ML-r2SCAN predicts that Co in Mo at 600 K has a Gibbs energy of GB segregation of -1.05 eV.